# Properties predicted by machine learning for possibly hypothetical materials

With ML-r2SCAN+rVV10 with HSE06 band edges, we obtain for I-42d MgGeAs2(110) on P-3m1 BaMg2Sb2(0001), fit 2 a valence offset (film less substrate) of -0.3 eV.
With an ML model of a learned potential, we obtain for a-As34Sb10Se56 (at.%) a density of 4.5 g/cm³.